Estimates, from a fitted model

ML-estimated Debye temperature [K]
Al20V4Se: 500
Sr2SiS4: 270
Ge2Cu: 320
AsLiO7P2: 390
KTmTe2O8: 340
Fe2CsP2: 330
Sn2Ca: 230
Ba3Lu2O6: 280
Ni0.2Li0.8S2: 370
La3Ga7: 310
Ni2Gd2Se3: 250
YbCCu4: 270
Ca0.37Sr0.63Pd3P: 230
PbPd: 170
PrNi0.96Co0.04: 180
Ni2Mg6SrAs4P2: 350